formula, symmetry, case, theory, ionisation energy [eV]
monoclinic Ba2SiSe4, #11, "(001) surface, from the bulk band edges", ML-hybrid DFT (HSE06), 4.56
triclinic In3TiSc3Ra3S11, #2, "(1-10) surface, from the bulk band edges", ML-hybrid DFT (HSE06), 4.36
KRbMn2Br6, Pm-3m, "(210) surface, from the bulk band edges", ML-r2SCAN+U, 6.58
monoclinic CuGe4N2H4Cl2, #12, "(20-1) surface, from the bulk band edges", ML-r2SCAN+rVV10, 5.05
Ca3V2O8, R-3c, "(01-12) surface, from the bulk band edges", ML-DFT (r2SCAN), 7.10
orthorhombic ZrMgS3, #62, "(001) surface, from the bulk band edges", ML-hybrid DFT (HSE06), 6.75
Re18H20Cu2I2N2O4S2, P-1, "(10-1) surface, from the bulk band edges", ML-hybrid DFT (HSE06), 5.40
monoclinic FeNiP2O7, #7, "(102) surface, from the bulk band edges", ML-r2SCAN+U, 6.27
rhombohedral Y4Ba3O9, #155, "(01-12) surface, from the bulk band edges", ML-DFT (r2SCAN), 4.15
orthorhombic Sn3O2F2, #36, "(510) surface, from the bulk band edges", ML-hybrid DFT (HSE06), 5.52
triclinic C16H13N3, #2, "(010) surface, from the bulk band edges", ML-r2SCAN+rVV10, 5.09
orthorhombic CrInMgO4, #74, "(011) surface, from the bulk band edges", ML-hybrid DFT (HSE06), 5.28
C15H20N4, C2/m, "(001) surface, from the bulk band edges", ML-DFT (r2SCAN), 4.43
YNbO2(CO3)2, Cmce, "(100) surface, from the bulk band edges", ML-hybrid DFT (HSE06), 8.83
trigonal BGeO3, #158, "(0001) surface, from the bulk band edges", ML-DFT (r2SCAN), 6.86
monoclinic RhAgTeO6, #15, "(001) surface, from the bulk band edges", ML-DFT (r2SCAN), 6.07
monoclinic Y2Ba2O5, #15, "(010) surface, from the bulk band edges", ML-DFT (r2SCAN), 3.57
HfSn3O8, P-1, "(111) surface, from the bulk band edges", ML-DFT (r2SCAN), 7.77
tetragonal Na4GeS4, #114, "(102) surface, from the bulk band edges", ML-hybrid DFT (HSE06), 5.19
triclinic AlMgCaRbP2S5, #2, "(1-10) surface, from the bulk band edges", ML-hybrid DFT (HSE06), 5.45
monoclinic tungsten(VI) oxide (WO3), #5, "(30-1) surface, from the bulk band edges", ML-r2SCAN+rVV10, 8.72
tetragonal InCr2YLa2O12, #102, "(110) surface, from the bulk band edges", ML-hybrid DFT (HSE06), 7.31
monoclinic C4H12F6N2Si, #15, "(10-1) surface, from the bulk band edges", ML-r2SCAN+rVV10, 8.16
monoclinic C4H8ClCuOS, #14, "(20-1) surface, from the bulk band edges", ML-hybrid DFT (HSE06), 5.46